Properties predicted by machine learning for materials that may not exist:

At the ML-r2SCAN + spin-orbit coupling level, CsGdCl4 (No. 2) shows a SOC-corrected r2SCAN band gap of 4.08 eV.

At the ML-r2SCAN + spin-orbit coupling level, Re6SiGe2O18 (No. 167) shows a SOC-corrected r2SCAN band gap of 0.92 eV.